These calculated values have been blurred a little, so none is exact

Crystal; Case; Theory; Remark; Result
Ge; -2 state of substitutional Ga on the Ge sublattice diffusing with a Ge vacancy, diamond-cubic, unpaired electrons: 1; approximate r2SCAN; "The final single points moved r2SCAN's barrier by -0.14 eV, so it depends on the k-points, or on which electronic state a run finds; At the lowest form or the saddle a carrier is only weakly bound, and spreads over much of the supercell; The program warned of excitonic_instability at the lowest form or on the highest hop, so an electronic state may not be the lowest"; diffusion barrier (in all three dimensions) 0.21 eV
4H-SiC; Si on the C sublattice and Ti substituting for Si on neighbouring sites; approximate HSE06; -; energy lowering upon pairing, Si_C(0) + Ti_Si(0) → Si_C–Ti_Si(0) 1.15 eV
quartz-type GeO2; nearest-neighbour pair of the O vacancy and a vacancy on the Ge sublattice; approximate HSE06; "the host may rearrange around v_Ge–v_O(-4); v_Ge–v_O(-4) may not be converged; v_Ge–v_O can rearrange into a lower defect; v_Ge(-4) may not be converged; v_Ge can rearrange into a lower defect"; fixed-charge binding energy for v_Ge(-4) + v_O(0) → v_Ge–v_O(-4) 1.48 eV
GaP; interstitial Ca [+2], zinc-blende; approximate HSE06; -; kinetic barrier to long-range diffusion (in all three dimensions) 1.46 eV